Estimated by a model fitted to DFT

Q: What does ML-estimated HSE06 hybrid DFT give for substitutional rhenium on the hafnium site next to substitutional titanium on the hafnium site (Re_{Hf}–Ti_{Hf}) in polar orthorhombic HfO₂ (Pca2₁, orthorhombic)?
A: The association energy ((Re_{Hf}-Ti_{Hf})′′′′′′′ formed from Re_{Hf}′′′′′ + Ti_{Hf}′′, energy cost of separating the pair) is -1.19 eV.